Surrogate-model predictions (not first-principles results).

Calculations on Y₂Mn₂GaSn₅ in I4/mmm with ML-r²SCAN yield an average imaginary part of the interband relative permittivity (800–2500 nm) of 45.

With ML-r2SCAN+rVV10 and r2SCAN, we obtain for Al₁₆ZnAs₉PSe₁₀ in P1 a C44 of 40 GPa.

With ML-r²SCAN, we obtain for Sc₃Pd₄Sb in R3̄m a λ at the reflectance dip of 445 nm.

With ML-r²SCAN, we obtain for Li₃NbMo₂Se₄ in P1̄ an energy gain of the FM state over the most stable alternative spin configuration of -14 meV per magnetic atom.

With ML-HSE06, on the structure from r2SCAN+U, of the electrons alone, at long wavelengths, we obtain for Na14Cu8Sn7B2O32 in P1 a RI of 1.8.

Calculations on ordered KIn₀.₅Ga₀.₅Se₂ in I4̄2m with ML-r2SCAN+rVV10 yield a valence-band density-of-states effective mass of 2.5 m_e.

Calculations on V₃Ca₂F₁₄ in P1̄ with ML-r²SCAN yield a phonon free energy Fph(298 K) of 17 meV/atom.

Calculations on SrPdPtCl₈ in P4̄3n with ML-r2SCAN+rVV10 yield an estimated band gap volume deformation potential of 1.1 eV.

Calculations on Cs₂PaOBr₅ in I4mm with ML-r2SCAN shifted to the HSE06 gap + SOC yield an optical absorption edge at 10 μm⁻¹ (direct transitions only) of 4.8 eV.

Calculations on Nd₃AsSe₃ in I4₁32 with ML-r2SCAN+rVV10 yield an energy separation ΔE to the next valence band of 0.00 eV.

Calculations on Ba₅Zr₂V₄B₄TeO₂₈ in P3m1 with ML-r²SCAN yield a Debye temperature ΘD based on the mean phonon frequency ⟨ω⟩ of 824 K.

With ML-r²SCAN, we obtain for Ce₂Nb₆Fe₅Si₄C₅ in Pmc2₁ a θCW of 71 K.

With ML-r2SCAN + SOC, we obtain for Ag₂ThTeO₆ in Fm3̄m a hole-band spin splitting of 0.0 meV.

With ML-r2SCAN with HSE06 band edges, we obtain for the Pm_Mg defect in MgGa₂SiP₄ in I4̄2m (in the growth that favours it most) (remark: further charges may be stable) a formation energy E_f of the defect with charge -1 for a Fermi level at the top of the valence band of 5.3 eV.

With ML-r²SCAN, we obtain for Sc3Ga8As3S9 in Pmm2 an average phonon frequency of 206 cm⁻¹.

With ML-r²SCAN, we obtain for V₁₀Fe₃Pd₁₀Ru₉ in P4/mmm a transverse elastic wave velocity vt of 3.0 km/s.